Properties predicted by machine learning for real and hypothetical materials

Compound  Symmetry  Theory  Work function [eV]
Co4Ni3(01-12) surface  No. 166  ML-DFT-r2SCAN  4.74